Machine-learning estimates, not calculations

| Formula | Method | Remark | W_sep [J/m²] |
|---|---|---|---|
| Pm-3m HoMg(110) on P21/c Sr2B2O5(001) | surrogate r²SCAN+rVV10 | this method failed a lab check: work of separation | 1.4 |
| CsCl-type YbIn(100) on top of orthorhombic Cd₂GeAs₄(001) | surrogate r²SCAN+rVV10 | this method failed a lab check: work of separation | 1.8 |
| Ni(001)/NiSi₂(110) | surrogate r²SCAN+rVV10 | this method has passed no lab check, and failed one on pairs that react | 4.2 |
| Fm-3m PaN(111) on P-3m1 Ti2O(01-11) | surrogate r²SCAN+rVV10 | - | 2.8 |